Neither calculated nor measured, every value below is a machine-learned model's estimate of what the named method would find. Some random noise has been added.

The predicted interface segregation energy (lowest-energy interface site minus semiconductor bulk site) for Bi on a host lattice site at the interface of Ru2Si on Ge(110) (remark: an idealized interface), using ML-predicted r2SCAN, is about -1.0 eV.
Estimated bulk-to-interface transfer energy (dopant energy at the best interface site minus that in the semiconductor) for interstitial Zn in the interfacial region of HfSi2/SiGe(001) (remark: an idealized interface) (ML-predicted r2SCAN): -1.9 eV.
The ML-predicted r2SCAN dopant segregation energy (best interface site relative to the semiconductor interior, negative if the interface is preferred) for the Ta_i defect placed at the WNi4 (relaxed from COD 1523560)-on-Si(001) interface (remark: an idealized interface) is about -2.1 eV.
With exchange and correlation described by ML-predicted r2SCAN, the interface segregation energy (lowest-energy interface site minus semiconductor bulk site) for the Co interstitial in the interfacial region of Ti2N/Si(001) (remark: an idealized interface) is -2.5 eV.
Using ML-predicted r2SCAN, we find that the interface segregation energy for the Co_i defect at the boundary between Si(111) and a film of MoNi4 (relaxed from COD 1523776) (remark: an idealized interface) is about -1.85 eV.
